Estimates, from a fitted model

# ML-estimated volume per atom [Å³]; ML-estimated melting temperature T_m [kelvin]; ML-estimated energy of formation [eV/atom]; ML-estimated thermal conductivity [W m⁻¹ K⁻¹]; ML-estimated bulk modulus K [GPa]
SrAsS, 25.9, 1400, -1.51, 1.57, 43.4
Fe13La, 13.56, 1600, 0.01, 15.2, 125
Co0.08Pt0.92Bi2, 25.0, 950, -0.23, 11.9, 99
Rb2SeSi4O12, 15.01, 1100, -2.49, 1.75, 51
BSbRu3, 13.55, 1700, -0.14, 22.0, 227
In2Al2CaO7, 13.02, 2000, -2.81, 4.31, 130
Ag2CaSi3O8, 13.31, 1300, -2.57, 1.41, 87
Ba3ZrF10, 15.62, 1300, -4.19, 1.63, 56
C16H8Br6NS12, 16.82, 500, 0.12, 2.31, 11.1
PbSr2N2O8, 13.87, 1000, -1.52, 0.98, 51
Rb2H2C3Se2O7F6, 14.52, 460, -1.56, 0.90, 14.9
Li5SbS3Br2, 21.1, 880, -1.28, 0.94, 24.4
Rb6Ho21Se34Cl, 29.1, 1800, -2.04, 1.33, 42.0
La0.8Sr0.2Sn3, 27.7, 1200, -0.60, 12.4, 52
Cr4BaP2O16 (I-42m, tetragonal), 13.89, 970, -2.16, 2.47, 39.4
Eu2CO2Cl2, 19.85, 1200, -2.54, 1.83, 43.1
Cu2LaBa2TlO7, 14.74, 1600, -2.11, 2.11, 99
MnBaIO3F2, 16.15, 1100, -2.26, 1.24, 52
Cu2TbPO6, 11.78, 1600, -2.31, 2.64, 96
CsY(TeO3)2, 18.83, 1200, -2.05, 1.20, 32.6
BaK2Br2N2O12, 15.85, 720, -0.91, 0.97, 24.9
LiGaGe3H8N8, 10.45, 910, -0.31, 4.60, 49.4
CsSe2O6, 18.00, 580, -1.03, 1.27, 20.0
Pb3Ba2As3O12Cl, 16.74, 1300, -1.90, 1.04, 53